{"compound": "Rb₂HgAsI₆", "space_group": "#47", "method": "ML-r2SCAN+rVV10", "ΔE_f [eV/atom]": -0.79}
{"compound": "Sr₂Ca₄As₃Cl₃", "space_group": "#12", "method": "ML-r2SCAN meta-GGA", "ΔE_f [eV/atom]": -1.97}